# Machine-learning estimates for real and hypothetical materials

Q: What does ML-r²SCAN give for K3Rb3Hf3Fe4O15 in C2/c?
A: The r²SCAN bandgap excluding SOC is 2.60 eV.

Task: estimate the ML-r²SCAN result for NaCaBi in P-62m.
Answer: r²SCAN bandgap excluding SOC 0.73 eV

Task: estimate the ML-r²SCAN result for rhombohedral strontium hexafluorozirconate in R-3.
Answer: r²SCAN bandgap excluding SOC 7.64 eV

Task: estimate the ML-r²SCAN result for ZnSiF6 in R-3.
Answer: r²SCAN bandgap excluding SOC 7.04 eV

Q: What does ML-r²SCAN give for monoclinic BaC2P2O6F6 in C2/c?
A: The r²SCAN bandgap excluding SOC is 6.56 eV.

Q: What does ML-r²SCAN give for trigonal CsSrPrBr6 in P-31c (remark: 4f levels left out)?
A: The r²SCAN bandgap excluding SOC is 4.96 eV.

Task: estimate the ML-r²SCAN result for ZnZrRhIn in F-43m.
Answer: r²SCAN bandgap excluding SOC 0.28 eV

Q: What does ML-r²SCAN give for CaCdTi2O6 in I-42m?
A: The r²SCAN bandgap excluding SOC is 2.67 eV.

Q: What does ML-r²SCAN give for tetragonal RbK4I4Br in I4/m?
A: The r²SCAN bandgap excluding SOC is 4.65 eV.

Task: estimate the ML-r²SCAN result for tetragonal Ca2BAsN4 in I-4.
Answer: r²SCAN bandgap excluding SOC 3.85 eV

Q: What does ML-r²SCAN give for tetragonal RbNiPSe4 in I4/mcm?
A: The r²SCAN bandgap excluding SOC is 1.08 eV.

Q: What does ML-r²SCAN give for monoclinic KAu(IO3)4 in C2?
A: The r²SCAN bandgap excluding SOC is 2.59 eV.

Q: What does ML-r²SCAN give for monoclinic BaLiYS3 in P2_1/m?
A: The r²SCAN bandgap excluding SOC is 2.22 eV.

Task: estimate the ML-r²SCAN result for Cd2RhTaO6 in P21/c.
Answer: r²SCAN bandgap excluding SOC 1.38 eV

Q: What does ML-r²SCAN give for orthorhombic Zr2Pt2InBi in Pna2_1?
A: The r²SCAN bandgap excluding SOC is 0.82 eV.

Q: What does ML-r²SCAN give for tetragonal AgPdAuF6 in P4_2nm?
A: The r²SCAN bandgap excluding SOC is 0.43 eV.